# Surrogate-model predictions for real and hypothetical materials

monoclinic BeTl15As15Se [Cm] was studied in ML-HSEsol, where its predicted band gap equals 0.00 eV.
orthorhombic Sc3Mg2Sn [Cmmm] was studied in ML-r²SCAN, where its energy of formation equals -0.30 eV/atom.
In on Si's site in SiSe2 [Ibam] was studied in an ML model of the study of a defect (r²SCAN+rVV10, against HSE06's band edges) (remark: further charges may be stable), where its defect's formation energy in mid-gap, under the growth that favours it equals 0.65 eV.
In0.125Al0.125Ga0.75As0.625P0.375/In0.4375Al0.5625As0.125Sb0.875 (substrate: In0.05Ga0.95As(001)) was studied in ML-HSE06 + spin-orbit coupling (remark: this method failed a lab check), where its electron barrier from the first layer into the second equals -0.09 eV.
Within ML-r²SCAN, triclinic Ba4ZrN4 [P-1] is found to have a mean lattice thermal conductivity with one isotope of each element at 300 K by the Boltzmann equation in r2SCAN of 0.99 W/(m K).
Within ML-r²SCAN, rhombohedral CsBe4As3 [R-3m] is found to have an electronic permittivity by r2SCAN of 8.3.
Within ML-r²SCAN with HSE06 band edges, a niobium-site vacancy in tetragonal Nb4Ni5Sn5 [I-4] (growth conditions giving the lowest defect formation energy) (remark: further charges may be stable) is found to have a formation energy with Fermi level in mid gap of 2.80 eV.
Within ML-HSE06, a (0001)-oriented surface of rhombohedral Ra3(AsO4)2 [R-3m] (from the bulk band edges) is found to have an ionization energy of 5.54 eV.
Within ML-r²SCAN+U, triclinic SrPbSe3 [P-1] is found to have a shear modulus of 13.1 GPa.
Within ML-r²SCAN+rVV10 with HSE06 band edges, ZrN(100)/single-layer PbI2 (remark: this method failed a lab check) is found to have an electron barrier of 0.45 eV.
cubic TiN(100) covered by rhombohedral MoS2(0001) was studied in ML-r²SCAN+rVV10 (remark: this method failed a lab check), where its work of separation equals 0.82 J/m².
Within ML-r²SCAN, a (111)-oriented surface of orthorhombic LaMoB3 [Cmcm] is found to have a work function of 2.99 eV.